Neural-network predictions.

Sb in Fm-3m, dilute As solute by ML-r2SCAN -> solution energy relative to the elemental solute 0.11 eV
Si<sub>0.78125</sub>Ge<sub>0.21875</sub>/In<sub>0.0625</sub>Al<sub>0.375</sub>Ga<sub>0.5625</sub>As<sub>0.125</sub>P<sub>0.875</sub>, (001) orientation, at the in-plane lattice constant of GaAs by ML-HSE06 + spin-orbit coupling (remark: this method failed a lab check) -> conduction band offset of In<sub>0.0625</sub>Al<sub>0.375</sub>Ga<sub>0.5625</sub>As<sub>0.125</sub>P<sub>0.875</sub> with respect to Si<sub>0.78125</sub>Ge<sub>0.21875</sub> 0.44 eV